* InTaO4 (C2/m), O vacancy: ML-hybrid DFT (HSE06) (remark: further charges may be stable) E(0/-) - E_VBM 4.48 eV
* SrMoO4 (I41/a), N on O's site: ML-hybrid DFT (HSE06) (remark: further charges may be stable) E(0/-) - E_VBM 2.45 eV